According to ML-HSE06 + spin-orbit coupling, GaAs0.6875Sb0.3125/GaAs0.5P0.5 on In0.375Ga0.625P(001) (remark: this method failed a lab check) has an electron barrier from GaAs₀.₆₈₇₅Sb₀.₃₁₂₅ into GaAs₀.₅P₀.₅ of 0.20 eV.